Neural-network predictions for real and hypothetical materials:

We ran ML-r²SCAN and HSE06 on Lu3MnGaS7 in P63 and found that its electronic permittivity is 6.41.
When a tellurium vacancy defect in BiAsTe₂S in No. 160 (in the growth environment that most promotes this defect) is calculated with ML-r²SCAN with HSE06 band edges (remark: further charges may be stable), the formation energy with Fermi level in mid gap is 0.95 eV.
We ran ML-r²SCAN+rVV10 with HSE06 band edges on Fm-3m Cs2PtCl6(111) on I-4 ZnIn2Te4(100), fit 2 and found that its valence offset (film less substrate) is -1.52 eV.
We ran ML-r²SCAN on Ni₄TiSnO₈ in No. 156 and found that its bulk modulus is 187 GPa.
When melt-quenched amorphous (SnO₂)₀.₅₅₉(In₂O₃)₀.₁₁₇(SiO₂)₀.₂₂₃(WO₃)₀.₁₀₁ is calculated with ML-r²SCAN+rVV10 (remark: a learned potential made the glass), the Young's modulus is 98 GPa.
We ran ML-r²SCAN+rVV10 with HSE06 band edges on chlorine-site tellurium in RbCdCl₃ in No. 62 (remark: further charges may be stable) and found that its transition level above valence band (+1/0) is 1.98 eV.
We ran ML-r²SCAN on the (001) surface plane of Zr₃Se in No. 86 and found that its work function is 3.50 eV.
When CsLuP₂Se₇ in No. 5 is calculated with ML-r²SCAN+rVV10, the formation energy is -0.82 eV/atom.
We ran ML-r²SCAN+rVV10 on the (100) surface plane of Ca₃Pt₄In₇ in No. 12 and found that its work function is 3.51 eV.
We ran ML-r²SCAN on AlCu3Ni3Ag in P4/mmm and found that its bulk modulus is 166 GPa.
We ran ML-r²SCAN+D3 on amorphous As32Te59Ge9 (remark: a learned potential made the glass) and found that its formation energy is 0.10 eV/atom.
We ran ML-r²SCAN+rVV10 on melt-quenched amorphous (SiO₂)₀.₈₁₇(Al₂O₃)₀.₁₆₆(P₂O₅)₀.₀₁₈ (remark: a learned potential made the glass) and found that its formation energy is -2.98 eV/atom.
We ran ML-r²SCAN on ZnTe(001) covered by ScPt₃ and found that its interface energy is 0.76 J/m².
When a single Ru ↔ Ge site swap in Ru₅Ge₃ in No. 55 (charge: 0) is calculated with ML-r²SCAN, the energy to exchange two nearby atoms is 0.90 eV.
When the (015) surface plane of CsK₃Mg₂Sn₂ in No. 6 is calculated with ML-r²SCAN, the ionization energy is 2.13 eV.
We ran ML-r²SCAN+U on the (001) surface of CsLiFe2Si4O12 in C2/m and found that its ionization energy is 4.51 eV.
We ran ML-r²SCAN on Ga₅Pd₃ in No. 2 and found that its predicted band gap is 0.00 eV.
When BeSi₃Sc₃ in No. 176 is calculated with ML-r²SCAN, the plasma frequency is 2.58 eV.
We ran ML-HSEsol on Mg4SiGe in Imma and found that its static dielectric constant is 19.0.
When PdNbF₆ in No. 12 is calculated with ML-r²SCAN, the hole mass is 10.4 m_e.
We ran ML-r²SCAN+rVV10 on monolayer α-In2Se3 (tetrahedral In down) on Td-MoTe2 and found that its unrelaxed work of separation is 0.24 J/m².
When IrTc deposited on Al₂O₃ is calculated with ML-r²SCAN (remark: a learned potential made the glass), the unrelaxed work of separation is 1.90 J/m².
We ran ML-r²SCAN on LiNiRuSi in No. 216 and found that its plasma frequency is 5.87 eV.
When t-ZrO₂(001)/SnSe(010) (Cmcm) is calculated with ML-r²SCAN+rVV10 with HSE06 band edges, the valence offset (film less substrate) is -4.25 eV.
When the (011̄2) surface plane of LaNb₂Ni₉ in No. 166 is calculated with ML-r²SCAN, the surface energy is 2.03 J/m2.
When the (111) surface of GeCBr3F3 in P21/c is calculated with ML-r²SCAN, the surface energy is 0.03 J/m2.
We ran ML-r²SCAN on Zr₅CBi₃ in No. 193 and found that its phonon-limited resistivity at 300 K is 141 μΩ cm.
When interstitial krypton in Y₂TiO₅ in No. 62 is calculated with an ML model of the study of a defect (r²SCAN, against HSE06's band edges) (remark: further charges may be stable), the defect's formation energy in mid-gap, under the growth that favours it is 3.77 eV.
We ran ML-r²SCAN+rVV10 with HSE06 band edges on R-3m RbLuO2(0001) on Fd-3m Ge(100) and found that its valence offset (film less substrate) is -0.88 eV.
When Na6ReN9 in P3m1 is calculated with ML-r²SCAN, the predicted band gap is 1.93 eV.
We ran ML-HSE on BaCrO₂ in No. 129 and found that its mean electron effective mass is 0.69 m_e.
We ran ML-r²SCAN+D4 on GeH₂TeO₆ in No. 174 and found that its formation energy is -1.21 eV/atom.